Surrogate-model predictions

| Compound | Theory | Work of separation [J/m²] |
|---|---|---|
| SrCl2(111) [Fm-3m] on KLaTe2(0001) [R-3m] | estimated r2SCAN+rVV10 | 0.21 |
| P-62m CaAgAs(10-10) on Fm-3m Li2Se(111) | estimated r2SCAN+rVV10 | 0.94 |